Machine-learning estimates, not calculations

* Pm-3m LaZn(111) on I4/mmm OsAl2(110): ML-r2SCAN+rVV10 (remark: this method failed a lab check: work of separation) work of interfacial separation 2.72 J/m2
* CuPd(110) on MgWO4(010) (wolframite structure): ML-r2SCAN+rVV10 (remark: this method failed a lab check: a work of adhesion's change between two substrates) work of separation (WoS) 0.8 J/m2
* Pnnm OsAs2(010) on P63/mmc LiO(11-20): ML-r2SCAN+rVV10 work of interfacial separation 0.87 J/m2
* MoSi2(101)/RhSi(111) interface: ML-r2SCAN+rVV10 work of interfacial separation 3.88 J/m2
* Cr(111)/Ni2B(110) interface: ML-r2SCAN+rVV10 work of interfacial separation 5.52 J/m2
* R-3m MgCN2(01-12) on P4/nmm BaHCl(001): ML-r2SCAN+rVV10 work of interfacial separation 0.3 J/m2
* BiI3(01-12)/Ge2Sb2Te5(0001) interface: ML-r2SCAN+rVV10 work of interfacial separation 0.21 J/m2
* InVO4(011)/rhombohedral Al2O3(01-12) interface: ML-r2SCAN+rVV10 work of interfacial separation 1.11 J/m2